| Crystal | Theory | Remark | Young's modulus (Y) [GPa] |
|---|---|---|---|
| amorphous In0.6Si0.23Mg0.17Ox | ML-r2SCAN+rVV10 | a learned potential made the glass | 101 |
| amorphous hafnium aluminum oxynitride (Hf0.68Al0.32O0.754N0.724) | ML-r2SCAN+rVV10 | a learned potential made the glass | 169 |
| amorphous Cu84Hf11Al5 oxide | ML-r2SCAN+rVV10 | a learned potential made the glass | 86 |
| amorphous antimony-tellurium (20 at.% Sb and 80 at.% Te) | ML-r2SCAN+rVV10 | a learned potential made the glass | 20.5 |